* intermetallic Pd₂Pt₂Zn₅ (P1̄): ML-r²SCAN width of the hyperbolic frequency range 0.000 eV
* Hf4MoAl3 (I4/mcm): ML-r²SCAN width of the hyperbolic frequency range 0.000 eV
* CaScAgRhAu12 (I-4): ML-r²SCAN width of the hyperbolic frequency range 0.000 eV
* W2Mo5Cr (P2/m): ML-r²SCAN width of the hyperbolic frequency range 0.000 eV
* Ca4Au (I4/mmm): ML-r2SCAN+rVV10 width of the hyperbolic frequency range 0.000 eV
* SmPd₂Sb₂ (samarium palladium antimonide) (P4/nmm): ML-r²SCAN width of the hyperbolic frequency range 0.000 eV
* Hf₂CZn₆ (P6/mmm): ML-r²SCAN width of the hyperbolic frequency range 0.000 eV
* intermetallic Mn₉Ga₈Cu₃Pd₄ (Imma): ML-r²SCAN width of the hyperbolic frequency range 0.000 eV
* Mg₂Pt₅GaP₂ (magnesium platinum gallium phosphide) (P4/mbm): ML-r²SCAN width of the hyperbolic frequency range 0.000 eV
* intermetallic FeRu₂Pt₈Rh₈ (P4₂): ML-r²SCAN width of the hyperbolic frequency range 0.000 eV
* Sc₂AuNbC (scandium gold niobium carbide) (P4/mmm): ML-r²SCAN width of the hyperbolic frequency range 0.000 eV
* ScCrAs₂ (scandium chromium arsenide) (P3̄m1): ML-r²SCAN width of the hyperbolic frequency range 0.000 eV
* intermetallic Ag₅Fe₂Sn (Cmmm): ML-r²SCAN width of the hyperbolic frequency range 0.000 eV
* Si₃Mg₇ (C2/m): ML-r²SCAN width of the hyperbolic frequency range 0.000 eV
* intermetallic SrCuAu (P6̄m2): ML-r²SCAN width of the hyperbolic frequency range 0.000 eV
* intermetallic Gd₇Ir₃ (Pmna): ML-r²SCAN width of the hyperbolic frequency range 0.000 eV
* intermetallic U₁₀In₃Bi₃ (P6̄2m): ML-r²SCAN width of the hyperbolic frequency range 0.000 eV
* Sr₆La₂Mg₃Zn₆Rh₇ (Pmm2): ML-r²SCAN width of the hyperbolic frequency range 0.000 eV
* Pu₂Ti₃MnIn₆Au₁₂ (Ima2): ML-r²SCAN width of the hyperbolic frequency range 0.000 eV
* intermetallic Al₂In (Pnma): ML-r²SCAN width of the hyperbolic frequency range 0.000 eV
* intermetallic AuZn₈Ga₂ (C2/m): ML-r²SCAN width of the hyperbolic frequency range 0.000 eV
* AgSb (C2/m): ML-r²SCAN width of the hyperbolic frequency range 0.013 eV
* intermetallic Zr₁₂Zn₃AgPd₄ (P4̄m2): ML-r²SCAN width of the hyperbolic frequency range 0.000 eV
* ordered CaAg₂Sn₀.₅Ge₁.₅ (P4̄m2): ML-r²SCAN width of the hyperbolic frequency range 0.000 eV
* ScPa3 (Cmcm): ML-r2SCAN+rVV10 width of the hyperbolic frequency range 0.000 eV
* Gd5Sn3C (P63/mcm): ML-r²SCAN width of the hyperbolic frequency range 0.000 eV
* Hf₄NbC₂Te (P6̄m2): ML-r²SCAN width of the hyperbolic frequency range 0.000 eV
* Ca2Pd4In3Si (P-4m2): ML-r²SCAN width of the hyperbolic frequency range 0.000 eV
* CsLa₃As₂Pt₈W₅ (R3̄m): ML-r²SCAN width of the hyperbolic frequency range 0.000 eV
* intermetallic PdZn₂Au₆ (C2/m): ML-r²SCAN width of the hyperbolic frequency range 0.000 eV
* intermetallic VCu₃Zn₂ (P4/mmm): ML-r²SCAN width of the hyperbolic frequency range 0.000 eV
* Sr₂Pd₃AgAs₄ (strontium palladium silver arsenide) (P4̄m2): ML-r²SCAN width of the hyperbolic frequency range 0.000 eV